Approximate values from a learned model for known or invented materials (not calculations):

| formula | symmetry | case | functional | remark | result |
|---|---|---|---|---|---|
| amorphous Ta69P31 | - | - | ML-r2SCAN meta-GGA | a learned potential made the glass; the modulus is about 15% above a fully relaxed glass's | E 200 GPa |
| amorphous Fe oxynitride with 11% N | - | - | ML-r2SCAN with HSE06's shift | a learned potential made the glass; this method failed a lab check | estimated Tauc optical gap 3.47 eV |
| CuV$_2$O$_6$ | P$\bar{1}$ | (010) facet | ML-r2SCAN+U+rVV10 | - | ionisation energy 8.19 eV |
| SrGa$_2$Se$_4$ | Cmc2$_1$ | - | ML-GW (G0W0@r2SCAN) | - | estimated electronic band gap 3.32 eV |
| amorphous Y59Ti41 oxide | - | - | ML-r2SCAN meta-GGA | a learned potential made the glass | static dielectric constant 21.9 |
| BiCoTeO6 | P-31c | - | ML-r2SCAN meta-GGA | - | average lattice thermal conductivity κ$_L$ at 300 K without isotope scattering (Boltzmann transport equation, r2SCAN) 7.8 W/mK |
| Se | R$\bar{3}$m | isolated Al solute atom | ML-r2SCAN+rVV10 | - | solution enthalpy referenced to the pure solute element -1.30 eV |
| HfAuIn | P6$_3$mc | (0001) facet | ML-r2SCAN meta-GGA | - | surface formation energy 1.46 J m⁻² |
| BaMgMnSnSe$_6$ | R$\bar{3}$ | Ba-on-Mg antisite (Ba$_{Mg}$), in the growth that favours it most | ML-r2SCAN+rVV10 with HSE06 band edges | further charges may be stable | formation energy ΔE$_f$ with the Fermi level at the center of the bandgap 1.78 eV |
| Sc$_2$Tc$_4$Sb$_3$Te$_9$Au$_3$ | P4/mmm | - | ML-r2SCAN meta-GGA | - | bulk elastic modulus 80 GPa |
| monolayer ZrS$_3$ supported on MoSi$_2$(110) | - | - | ML-r2SCAN+rVV10 with HSE06 band edges | this method failed a lab check | n-type SBH 0.10 eV |
| Na$_4$TeO$_5$ | I4/m | - | ML-HSE06 hybrid DFT | - | high-frequency dielectric constant 2.82 |
| GaP(100) (F$\bar{4}$3m) grown on MgAl$_2$O$_4$(110) (Fd$\bar{3}$m) | - | - | ML-r2SCAN+rVV10 | this method failed a lab check | W$_{sep}$ 1.29 J m⁻² |
| Tl2Cr2Te3Pt2Se5 | Pmmm | - | ML-GGA-PBEsol | - | bulk resistivity at room temperature 86 micro-ohm cm |
| Tl$_2$Cu$_3$F$_8$ | C2/m | - | ML-r2SCAN+U | - | bulk elastic modulus 30.2 GPa |
| Na6CrF12 | P-1 | (001) surface | ML-r2SCAN+D4 | - | surface formation energy 0.31 J m⁻² |